Properties predicted by machine learning for materials that may not exist (not simulated directly)

When the (21-30) surface of Ba3MoN3 (space group P63/m) is calculated with ML-r2SCAN, the work function is 2.08 eV. When GaP/Ga0.875Al0.125As on In0.375Al0.625As(001) is calculated with ML-HSE06+SOC (remark: this method failed a lab check), the band offset VBM(GaP) − VBM(Ga0.875Al0.125As) is -0.15 eV. We ran ML-r2SCAN+rVV10 on amorphous Al62Zr38 oxide (remark: a learned potential made the glass) and found that its density ρ is 4.21 g/cc. We ran ML-r2SCAN on RhNi5Hf2(122) (space group Amm2) and found that its γ_surf is 2.40 J/m². When amorphous La62Ta38 oxynitride with 30% N is calculated with ML-r2SCAN+rVV10 (remark: a learned potential made the glass), the formation energy is -2.95 eV atom⁻¹. When the In0.5Ga0.5As0.4375P0.5625/Al0.125Ga0.875As0.625P0.375 heterojunction, pseudomorphic on InP(001) is calculated with ML-HSE06+SOC (remark: this method failed a lab check), the band offset CBM(Al0.125Ga0.875As0.625P0.375) − CBM(In0.5Ga0.5As0.4375P0.5625) is 0.20 eV. We ran ML-r2SCAN on NbZr2Si2(211) (space group P4/mbm) and found that its work function is 3.93 eV. When CdHgCl2 (space group R-3m) is calculated with ML-r2SCAN+rVV10, the predicted VBM–CBM gap is 2.00 eV. We ran ML-r2SCAN on Sn15RhMg16O48 (space group R3) and found that its m_h* is 14.9 m_0. When LaSc0.5In0.5O3/La0.5Y0.5ScO3 on BaTiO3(001) is calculated with an ML model of a dielectric-dependent hybrid+SOC (remark: this method failed a lab check), the band offset VBM(LaSc0.5In0.5O3) − VBM(La0.5Y0.5ScO3) is -0.01 eV. When the NaNb0.75Sb0.25O3/Sr0.5Ca0.5Sn0.75Ge0.25O3 heterojunction, pseudomorphic on K0.5Ag0.5TaO3(001) is calculated with an ML model of a dielectric-dependent hybrid+SOC (remark: this method failed a lab check), the band offset VBM(NaNb0.75Sb0.25O3) − VBM(Sr0.5Ca0.5Sn0.75Ge0.25O3) is 0.37 eV. We ran ML-r2SCAN on Sc2GeO5(210) (space group P-1) and found that its VBM depth below vacuum is 7.06 eV. We ran ML-PBEsol on Cu6CaBaAs5(100) (space group C2/m) and found that its work function is 3.99 eV. When the BaSnO3/BiScO3 heterojunction, pseudomorphic on Ba0.5Ca0.5SnO3(001) is calculated with an ML model of a dielectric-dependent hybrid+SOC (remark: this method failed a lab check), the band offset CBM(BiScO3) − CBM(BaSnO3) is 1.50 eV. When the Zn0.5Cd0.5S/In0.5625Al0.4375As0.3125P0.6875 heterojunction, pseudomorphic on GaAs(001) is calculated with ML-HSE06+SOC (remark: this method failed a lab check), the band offset CBM(In0.5625Al0.4375As0.3125P0.6875) − CBM(Zn0.5Cd0.5S) is 0.52 eV. When v_N in GaSr2SiN (space group P21/m) is calculated with ML-HSE06 (remark: further charges may be stable), the (+/0) thermodynamic transition level above the valence band edge is 0.48 eV. We ran ML-r2SCAN with HSE06 band edges on Bi_Se in BeSe (space group F-43m) (under the most favorable growth conditions for the defect) (remark: further charges may be stable) and found that its formation energy with the Fermi level at midgap is 2.42 eV. We ran ML-r2SCAN on cobalt in palladium at 900 K and found that its grain boundary segregation free energy is -0.17 eV. We ran ML-r2SCAN with hybrid band edges on a-Hf0.6Nd0.4O1.8/4H-SiC (remark: a learned potential made the glass; this method failed a lab check; 4f levels left out) and found that its conduction band offset (Hf0.6Nd0.4O1.8 minus 4H-SiC) is 0.53 eV. We ran ML-r2SCAN with HSE06 band edges on Ba_Bi in V3BiBa2O11 (space group P-1) (under the most favorable growth conditions for the defect) (remark: further charges may be stable) and found that its formation energy with the Fermi level at midgap is 0.63 eV. When MnLi2F5 (space group C2/c) is calculated with ML-HSE06, the predicted VBM–CBM gap is 4.11 eV. We ran ML-HSE06+SOC on the In0.0625Ga0.9375As0.8125P0.1875/GaAs0.125P0.625Sb0.25 heterojunction, pseudomorphic on AlAs0.5P0.5(110) (remark: this method failed a lab check) and found that its band offset VBM(In0.0625Ga0.9375As0.8125P0.1875) − VBM(GaAs0.125P0.625Sb0.25) is -0.14 eV. When Cu3BaAs2 (space group C2/m) is calculated with ML-r2SCAN, the ρ(300 K) is 52 uOhm cm. When Al on Ge's site in TiPtGe (space group F-43m) is calculated with ML-r2SCAN with HSE06 band edges (remark: further charges may be stable), the (+/0) thermodynamic transition level above the valence band edge is 0.02 eV.